Machine-learning estimates, not calculations

1. HfO2 in Pca21, Lu-on-Hf substitution directly beside substitutional Li on the Hf site: ML-predicted HSE06 (remark: shallow levels aren't counted) ε(-1/-2) referenced to the valence band edge 1.47 eV